# ML estimates for known or invented materials

We ran ML-r2SCAN+rVV10 on Ag₆ReNa in C2/m, #12 and found that its heat of formation is 0.2 eV per atom.

When RuOsAg₃Th₃ in I4/mmm, #139 is calculated with ML-r2SCAN meta-GGA, the heat of formation is -0.3 eV per atom.

We ran ML-r2SCAN meta-GGA on Zr6SiSe4 in Cmcm and found that its heat of formation is -1.3 eV per atom.

We ran ML-r2SCAN meta-GGA on Mo₂Be₃Mn₃N₈ in Pnma, #62 and found that its heat of formation is -0.7 eV per atom.

We ran ML-r2SCAN meta-GGA on Rh₄Ba₂B₃ in Cm, #8 and found that its heat of formation is -0.5 eV per atom.

When Cs3Ca2PaSe6 in C2/m is calculated with ML-r2SCAN+rVV10, the heat of formation is -1.9 eV per atom.

We ran ML-r2SCAN+U on WVS₅ in Cm, #8 and found that its heat of formation is -0.7 eV per atom.

We ran ML-PBE0 on Eu₂AsIrO₆ in R3, #146 and found that its heat of formation is -2.0 eV per atom.

When V₂CaCs₆O₈Te in P-3m1, #164 is calculated with ML-r2SCANh, the heat of formation is -2.4 eV per atom.

When Sn₆Cd₅MgP₁₂ in Pc, #7 is calculated with ML-HSEsol, the heat of formation is -0.2 eV per atom.

We ran ML-r2SCAN meta-GGA on Pa₂AsON in P3m1, #156 and found that its heat of formation is -2.3 eV per atom.

When Sc₅CuBa₁₂ in C2/m, #12 is calculated with ML-r2SCAN meta-GGA, the heat of formation is 0.1 eV per atom.

We ran ML-r2SCAN+rVV10 on Er₄BTe₃ in Cmmm, #65 and found that its heat of formation is -1.3 eV per atom.

We ran ML-r2SCAN meta-GGA on HfSc₃C₂Se₂ in P3m1, #156 and found that its heat of formation is -1.4 eV per atom.

We ran ML-r2SCAN meta-GGA on Pd₈Mg₂As in P4/mmm, #123 and found that its heat of formation is -0.5 eV per atom.

When GaWRh₂ in Fm-3m, #225 is calculated with ML-r2SCAN meta-GGA, the heat of formation is -0.2 eV per atom.

We ran ML-r2SCAN meta-GGA on Y₃Gd₂CaKO₅Cl₆ in Cm, #8 and found that its heat of formation is -3.1 eV per atom.

We ran ML-r2SCAN meta-GGA on Y2RuCu3Ga4 in P-4m2 and found that its heat of formation is -0.5 eV per atom.

We ran ML-r2SCAN meta-GGA on Al₄Ga₄Ag in P-3m1, #164 and found that its heat of formation is 0.1 eV per atom.

When Dy2O2Se in P1 is calculated with ML-r2SCAN meta-GGA, the heat of formation is -3.4 eV per atom.

We ran ML-HSE06 hybrid DFT on WZrB₄ in Pbam, #55 and found that its heat of formation is -0.6 eV per atom.

When orthorhombic perovskite OsNaO₃ is calculated with ML-r2SCAN meta-GGA, the heat of formation is -1.4 eV per atom.

We ran ML-r2SCAN meta-GGA on NbCo₆Te₄ in P4/mmm, #123 and found that its heat of formation is 0.0 eV per atom.

When Ta3In2MoO9 in P-3m1 is calculated with ML-r2SCAN meta-GGA, the heat of formation is -2.4 eV per atom.